# Output of a DFT surrogate for materials that may not exist

Task: estimate the ML-r²SCAN result for hexagonal Tb2O3.
Answer: CBM effective mass 0.87 m0